Values estimated by a neural network for possibly hypothetical materials (not simulated directly)

Q: What does ML-r2SCAN+rVV10 give for bilayer MnBi2Se4 (remark: this method failed a lab check)?
A: The work of adhesion (W_ad) is 0.296 J/m².

Q: What does ML-r2SCAN+rVV10 give for bilayer MoMnTeO6 (remark: this method failed a lab check)?
A: The work of adhesion (W_ad) is 0.541 J/m².

Q: What does ML-r2SCAN+rVV10 give for bilayer VAgP2Se6 (remark: this method failed a lab check)?
A: The work of adhesion (W_ad) is 0.263 J/m².

Q: What does ML-r2SCAN+rVV10 give for bilayer Sr3Y2O5I2 (remark: this method failed a lab check)?
A: The work of adhesion (W_ad) is 0.311 J/m².

Task: estimate the ML-r2SCAN+rVV10 result for bilayer RhNH3F3 (remark: this method failed a lab check).
Answer: work of adhesion (W_ad) 0.548 J/m²

Task: estimate the ML-r2SCAN+rVV10 result for bilayer CoTe (remark: this method failed a lab check).
Answer: work of adhesion (W_ad) 0.368 J/m²

Q: What does ML-r2SCAN+rVV10 give for bilayer MoAg2S4 (remark: this method failed a lab check)?
A: The work of adhesion (W_ad) is 0.247 J/m².

Task: estimate the ML-r2SCAN+rVV10 result for bilayer NbIrTe4 (remark: this method failed a lab check).
Answer: work of adhesion (W_ad) 0.364 J/m²

Q: What does ML-r2SCAN+rVV10 give for bilayer SrHI (remark: this method failed a lab check)?
A: The work of adhesion (W_ad) is 0.251 J/m².

Task: estimate the ML-r2SCAN+rVV10 result for bilayer ScO(OH) (remark: this method failed a lab check).
Answer: work of adhesion (W_ad) 0.713 J/m²

Q: What does ML-r2SCAN+rVV10 give for bilayer CaCu3Br2(OH)6 (remark: this method failed a lab check)?
A: The work of adhesion (W_ad) is 0.674 J/m².

Task: estimate the ML-r2SCAN+rVV10 result for bilayer NiCPH3O3 (remark: this method failed a lab check).
Answer: work of adhesion (W_ad) 0.250 J/m²

Task: estimate the ML-r2SCAN+rVV10 result for bilayer AlO(OH) (remark: this method failed a lab check).
Answer: work of adhesion (W_ad) 0.931 J/m²

Q: What does ML-r2SCAN+rVV10 give for bilayer CrPS3 (remark: this method failed a lab check)?
A: The work of adhesion (W_ad) is 0.270 J/m².

Task: estimate the ML-r2SCAN+rVV10 result for bilayer WS2 (remark: this method failed a lab check).
Answer: work of adhesion (W_ad) 0.344 J/m²

Task: estimate the ML-r2SCAN+rVV10 result for bilayer Nb2RhTe4 (remark: this method failed a lab check).
Answer: work of adhesion (W_ad) 0.417 J/m²

Q: What does ML-r2SCAN+rVV10 give for bilayer AgC2Nb2H2S2Br (remark: this method failed a lab check)?
A: The work of adhesion (W_ad) is 0.332 J/m².

Task: estimate the ML-r2SCAN+rVV10 result for bilayer V2O5 (remark: this method failed a lab check).
Answer: work of adhesion (W_ad) 0.435 J/m²

Q: What does ML-r2SCAN+rVV10 give for bilayer GaOI (remark: this method failed a lab check)?
A: The work of adhesion (W_ad) is 0.232 J/m².

Q: What does ML-r2SCAN+rVV10 give for bilayer Mg2Ga2Se5 (remark: this method failed a lab check)?
A: The work of adhesion (W_ad) is 0.250 J/m².

Task: estimate the ML-r2SCAN+rVV10 result for bilayer V2NiS6 (remark: this method failed a lab check).
Answer: work of adhesion (W_ad) 0.356 J/m²

Task: estimate the ML-r2SCAN+rVV10 result for bilayer TaTe2 (remark: this method failed a lab check).
Answer: work of adhesion (W_ad) 0.413 J/m²

Q: What does ML-r2SCAN+rVV10 give for bilayer Zr2PCl2 (remark: this method failed a lab check)?
A: The work of adhesion (W_ad) is 0.264 J/m².

Q: What does ML-r2SCAN+rVV10 give for bilayer TaFeSe3 (remark: this method failed a lab check)?
A: The work of adhesion (W_ad) is 0.315 J/m².

Q: What does ML-r2SCAN+rVV10 give for bilayer ThTe2 (remark: this method failed a lab check)?
A: The work of adhesion (W_ad) is 0.255 J/m².

Task: estimate the ML-r2SCAN+rVV10 result for bilayer NiC4N2H8O4 (remark: this method failed a lab check).
Answer: work of adhesion (W_ad) 0.549 J/m²

Task: estimate the ML-r2SCAN+rVV10 result for bilayer ZrNI (remark: this method failed a lab check).
Answer: work of adhesion (W_ad) 0.261 J/m²

Q: What does ML-r2SCAN+rVV10 give for bilayer CaPS3 (remark: this method failed a lab check)?
A: The work of adhesion (W_ad) is 0.203 J/m².

Q: What does ML-r2SCAN+rVV10 give for bilayer HfNCl (remark: this method failed a lab check)?
A: The work of adhesion (W_ad) is 0.251 J/m².

Q: What does ML-r2SCAN+rVV10 give for bilayer TaOsS4 (remark: this method failed a lab check)?
A: The work of adhesion (W_ad) is 0.362 J/m².

Q: What does ML-r2SCAN+rVV10 give for bilayer GaCl2 (remark: this method failed a lab check)?
A: The work of adhesion (W_ad) is 0.185 J/m².

Q: What does ML-r2SCAN+rVV10 give for bilayer Nb2PdTe6 (remark: this method failed a lab check)?
A: The work of adhesion (W_ad) is 0.360 J/m².